Task: estimate the ML-r²SCAN+rVV10 with HSE06 band edges result for I on the Se site (I_Se) in RbDySe₂ in R3̄m, #166 (remark: further charges may be stable; 4f levels left out).
Answer: transition level above valence band (+1/0) 2.66 eV

Task: estimate the ML-r²SCAN with HSE06 band edges result for Sb on the Sn site (Sb_Sn) in Sn₂O(SiN₂) in Pccn, #56 (remark: further charges may be stable).
Answer: transition level above valence band (+1/0) 1.54 eV